Estimates, from a fitted model

# ML-estimated band gap [electronvolts]; ML-estimated optical dielectric constant
BaLa2ZnS4.95Te0.05 [I4/mcm]: 2.78 6.1
HgGa1.9La0.1TeSe3: 1.75 7.9
VBi(IrO4)2 [P21/c]: 0.86 10
Fe0.9Ni0.1ZnMo3O8: 1.20 5.8
MgY2S3.98Se0.02: 3.27 4.8
Zn0.96In0.04S: 3.51 5.2
Rb2NaYbI6: 2.39 3.3
Sb0.7663La0.0237Bi1.15S3.06: 1.31 13